Surrogate-model predictions

1. InP in F-43m, migration of interstitial Pt, zinc-blende, charge 0: ML-predicted HSE06 migration enthalpy 0.75 eV
2. zircon, ZrSiO4, nearest-neighbour configuration of a single Zr vacancy and the Ti_Zr substitutional defect: estimated HSE06 binding energy for Ti_Zr(-1) + v_Zr(-4) → Ti_Zr–v_Zr(-5) -1.01 eV
3. zinc-blende GaAs, W_Ga bound to a nearest-neighbour Ga vacancy in charge state -2: ML-r2SCAN migration barrier 2.24 eV
4. θ-Al2O3 in C2/m, B on Al's site next to Ga on Al's site: ML-estimated HSE06 fixed-charge binding energy for B_Al(0) + Ga_Al(0) → B_Al–Ga_Al(0) 0.03 eV
5. HfZrO4 in Pc, Mg occupying one Hf site in the first coordination shell of Hf substituting for Zr, an ordered alloy: ML-predicted HSE06 binding energy associated with Hf_Zr(0) + Mg_Hf(0) → Hf_Zr–Mg_Hf(0) 0.23 eV
6. wurtzite GaN, As occupying one N site next to Y on the Ga sublattice: surrogate HSE06 (remark: shallow levels aren't counted) energy of the +1/0 transition above the valence band top 0.62 eV
7. ZrO2 in P42/nmc, I on O moving with a neighbouring V_O in charge state +1, tetragonal: surrogate r2SCAN migration barrier 2.97 eV
8. 3C-SiC in F-43m, O-on-C substitution with Sb at a site normally held by C as its nearest neighbour: estimated HSE06 energy lowering upon pairing, O_C(0) + Sb_C(+1) → O_C–Sb_C(+1) 1.25 eV